Approximate values from a learned model for possibly hypothetical materials (not first-principles results).

With ML-r²SCAN, we obtain for La2W3Al4 (P2_1/c, monoclinic) an estimated band gap in the presence of spin-orbit coupling of 0.0 eV. With ML-r²SCAN, we obtain for Bi3AlO6 (R-3, rhombohedral) an estimated direct-gap volume deformation potential aV of 1.8 eV. With ML-r²SCAN+rVV10, against HSE06's band edges, we obtain for Cu on Zn's site in Cd3ZnTe4 (I-42m) a depth of the deepest CTL from the closest band edge of 0.5 eV. With ML-r²SCAN, we obtain for CeZnSn (P6_3/mmc, hexagonal) a plasmonic FOM (−Re ε/Im ε) at 633 nm of 0.0. Calculations on AgAlSnO4 (I-4) with ML-r²SCAN yield a phonon free energy at 600 K of -68 meV per atom. Calculations on K4CeO4 (P-1, triclinic) with ML-r²SCAN shifted to the HSE06 gap yield an optical absorption coefficient for vertical transitions at a wavelength of 589 nm of 0 per μm. Calculations on Ti9O2N4 (P-3c1, trigonal) with ML-r²SCAN yield an interband imaginary permittivity ε″ at 3 eV of 13. Calculations on HgZnS2 (Cm, monoclinic) with ML-r²SCAN yield a largest energy harvesting figure of merit e31,f²/ε of 2.2 GPa. With ML-r²SCAN, we obtain for Li2TlBi6SbTe6Se6 (Pna21) a r2SCAN band gap without spin-orbit coupling of 0.7 eV. Calculations on Sr2RuPO4 (P-43m, cubic) with ML-r²SCAN+U yield a normalized volume derivative of the magnetic moment, (V/M)(dM/dV) of 0.7. With ML-r²SCAN+rVV10, we obtain for ZrSc3GeSb3Se12 (P2_1/m, monoclinic) a me*[001] of 1.8 mₑ. With ML-r²SCAN+U+rVV10 shifted to the HSE06 gap, we obtain for SrCe2Mn4Br6Cl12 (Pm) an ideal solar cell efficiency η (thickness L = 0.5 μm, direct absorption) of 7 %.